YPt3/diamond (111) by ML-DFT-r2SCAN => specific interface energy γ_i 3.62 J/m^2
MgRh/Ge (001) by ML-DFT-r2SCAN => specific interface energy γ_i -0.06 J/m^2
SrSi/BAs (001) by ML-DFT-r2SCAN => specific interface energy γ_i -0.39 J/m^2
Y3Au2 on AlGaN2(10-10) by ML-DFT-r2SCAN => specific interface energy γ_i -0.68 J/m^2
FeCo2Si/F-terminated diamond (001) by ML-DFT-r2SCAN => specific interface energy γ_i -1.34 J/m^2
Mo3Ga/3C-SiC (001) by ML-DFT-r2SCAN => specific interface energy γ_i 2.43 J/m^2
ZrSi2/CdS (000-1) by ML-DFT-r2SCAN => specific interface energy γ_i -0.91 J/m^2
ScPt/CdSe (0001) by ML-DFT-r2SCAN => specific interface energy γ_i -0.40 J/m^2
TaPt3/In2AsP (001) by ML-DFT-r2SCAN => specific interface energy γ_i 0.90 J/m^2
VIr3/6H-SiC (000-1) by ML-DFT-r2SCAN => specific interface energy γ_i 1.21 J/m^2
AuPb2 on Ga2AsSb(001) by ML-DFT-r2SCAN => specific interface energy γ_i 0.51 J/m^2
Pt/CdS (0001) by ML-DFT-r2SCAN => specific interface energy γ_i 0.81 J/m^2